Machine-learning estimates, not calculations

According to estimated HSE06, the 1NN complex of a single Ti atom replacing C with one Sn atom in place of a host C atom in C in Fd-3m has a binding energy (Fermi level at mid-gap) of -0.79 eV.
At the ML-predicted HSE06 level, Ag on Si's site next to O on Ge's site in zinc-blende SiGe in F-43m (an ordered alloy) (remark: shallow levels aren't counted) shows a location of ε(0/-1) above the valence band edge of 0.73 eV.
At the ML-estimated HSE06 level, the first-neighbour pair formed by the N interstitial and the Re_Mo substitutional defect in molybdenite (MoS2) in P63/mmc (remark: shallow levels aren't counted) shows a ε(+2/+1) referenced to the valence band edge of 0.04 eV.
According to ML-HSE06, a single F atom replacing O immediately neighbouring substitutional In on the Hf site in HfZrO4 in Pc (an ordered alloy) has a binding energy when E_F lies at the host's own trapped hole's level of 0.1 eV.
According to ML-HSE06, Zr on interstitial sites in charge state +1 in InP (zinc-blende) has an energy barrier for diffusion (excluding formation) of 1.72 eV.
At the surrogate HSE06 level, the first-neighbour pair formed by one Te atom in place of a host O atom and the Zr_Al substitutional defect in α-Al2O3 (remark: shallow levels aren't counted) shows a ε(+3/+2) referenced to the valence band edge of 1.36 eV.
According to ML-estimated HSE06, C on N's site next to Mg on Si's site in β-Si3N4 has an energy released by the reaction C_N(-1) + Mg_Si(-2) → C_N–Mg_Si(-3) of -2.08 eV.
At the ML-predicted r2SCAN level, interstitial Pt diffusion in GeO2 in P42/mnm (rutile, charge 0) shows a long-range migration barrier of 0.8 eV.
At the surrogate r2SCAN level, W in interstitial configuration carrying total charge +6 in Cu2O in Pn-3m (cuprite) shows a migration enthalpy of 1.34 eV.
At the estimated HSE06 level, the nearest-neighbour pair of substitutional N on the O site and N occupying one O site in polar orthorhombic HfO2 shows a binding energy of the neutral pair of 1.35 eV.
At the ML-estimated HSE06 level, a single Si atom replacing O in the first coordination shell of Cu occupying one Be site in wurtzite BeO in P63mc (remark: shallow levels aren't counted) shows a transition level above valence band (+2/+1) of 2.75 eV.
According to estimated HSE06, a single C interstitial directly beside an extra Ni atom between lattice sites in monoclinic ZrO2 has an association energy for C_i(+4) + Ni_i(+2) → C_i–Ni_i(+6) of -1.1 eV.
At the estimated HSE06 level, an extra, interstitial yttrium atom beside zirconium on the yttrium site in cubic Y2O3 shows a reaction energy gain for Zr_Y(-1) + Y_i(0) → Zr_Y–Y_i(-1) of 1.11 eV.
According to estimated HSE06, a calcium atom occupying a zinc site paired with substitutional tungsten on the indium sublattice in InGaZnO4 in P2/m (an ordered alloy) (remark: shallow levels aren't counted) has a +2/+1 level, VBM-referenced of 2.62 eV.
According to ML-predicted HSE06, a vacancy of O next to interstitial Na in α-quartz SiO2 has a binding energy (positive if they attract) (v_O(0) + Na_i(-1) → v_O–Na_i(-1)) of 0.97 eV.
At the estimated HSE06 level, In at a site normally held by B next to the C_i defect in BN in F-43m shows a fixed-charge binding energy (q = 0) of 0.64 eV.